* Sr5As2S2 (space group P21/c): ML-DFT-HSE06 estimated E_gap 1.66 eV
* stack of two CdAlBi4 monolayers: ML-r2SCAN+rVV10 (remark: this method failed a lab check) work of adhesion 0.374 J m-2
* junction between InAs0.5625P0.4375 and Al0.25Ga0.75As (substrate: GaP(001)): ML-HSE06 with spin–orbit coupling (remark: this method failed a lab check) conduction band discontinuity ΔE_c (positive if higher in the second layer) 0.71 eV
* orthorhombic yttrium fluoride (010) with a rock-salt thorium monoselenide (100) overlayer: ML-r2SCAN+rVV10 with HSE06 band edges (remark: this method failed a lab check) n-type barrier height 2.08 eV